Estimates, from a fitted model

For each compound: ML-estimated linear thermal expansivity [ppm/K]; ML-estimated fusion temperature [K]; ML-estimated modulus of compression [GPa]
Sc5SiB2 | 10.0 1759 94
AsO3K3 | 30.2 951 27.9
Zr0.15Pt0.85 | 8.2 2066 249
ScIO | 15.2 1669 39.8
NY(TeO3)2 | 15.7 1138 51
LiCuBO3 | 12.5 1261 68
Li0.19Mg0.81 | 30.3 793 31.6
In4Hf3O12 | 8.8 2204 192